Machine-learning estimates, not calculations

polar orthorhombic hafnium(IV) oxide (Pca2₁), defect pair of Ti substituting for Hf and Br substituting for O | surrogate hybrid DFT (HSE06) (remark: shallow levels aren't counted) | (1+/0) defect level above the top of the valence band 3.52 eV
monoclinic zirconium(IV) oxide (P2₁/c), defect pair of a vacancy on the Zr sublattice and C substituting for O | ML-estimated hybrid DFT (HSE06) (remark: shallow levels aren't counted) | (1-/2-) defect level above the top of the valence band 4 eV